Rough figures, taken from calculations and perturbed at random

c-In2O3, Mg-on-In substitution paired with substitutional N on the O site at nearest-neighbour distance by approximate HSE06 (remark: the host may rearrange around Mg_In–N_O(+4)) -> binding energy associated with Mg_In(0) + N_O(+4) → Mg_In–N_O(+4) 2.38 eV
zinc-blende InP, nearest-neighbour pair of O on the P sublattice and Be on the In sublattice by approximate HSE06 -> neutral complex dissociation energy 1.6 eV
4H-SiC, complex of a Sc_Si substitution and a vacant Si site by approximate HSE06 (remark: Sc_Si–v_Si(-3) can rearrange into a lower defect; Sc_Si–v_Si can rearrange into a lower defect; v_Si can rearrange into a lower defect) -> binding energy of the pair in charge state -3 -0.97 eV
alpha-Al2O3, Y_Al-O_i complex by approximate HSE06 -> binding energy of the complex formed via Y_Al(0) + O_i(+1) → Y_Al–O_i(+1) 0.59 eV
zinc-blende SiGe, arsenic in place of one silicon atom next to phosphorus replacing a germanium atom, an ordered alloy by approximate HSE06 (remark: As_Si–P_Ge can rearrange into a lower defect) -> Fermi-level-dependent binding energy at the conduction band's bottom 0.23 eV
HfO2 in Pca21, +1 state of interstitially diffusing H, polar orthorhombic by approximate HSE06 -> activation energy for migration (along [0 0 1]) 0.49 eV
α-quartz SiO2 in P3221, V_Si defect in the first coordination shell of a single Zr atom replacing Si by approximate HSE06 (remark: Zr_Si–v_Si can rearrange into a lower defect) -> energy released by the reaction Zr_Si(0) + v_Si(0) → Zr_Si–v_Si(0) 2.77 eV
quartz-type GeO2, Ge monovacancy and Hf substituting for Ge on neighbouring sites by approximate HSE06 (remark: Hf_Ge–v_Ge(-2) can rearrange into a lower defect; Hf_Ge–v_Ge(-4) may not be converged) -> ε(-2/-4) referenced to the valence band edge 4.67 eV
α-GaN, 1NN complex of substitutional Cd on the Ga site with substitutional As on the N site by approximate HSE06 (remark: As_N–Cd_Ga can rearrange into a lower defect) -> energy of the 0/-1 transition below the conduction band bottom 1.32 eV
beta-Ga2O3 in C2/m, complex of substitutional C on the O sublattice and a Si atom occupying a Ga site by approximate HSE06 -> energy of the +1/0 transition above the valence band top 2.76 eV
wurtzite AlN, Mg atom occupying an Al site paired with Zr at an Al site by approximate HSE06 -> binding energy of the +1 complex 0.86 eV
zincite (ZnO), complex of the Cl-on-O substitution and a single O vacancy at nearest-neighbour separation by approximate HSE06 -> ε(+3/+1) − E_V 0.61 eV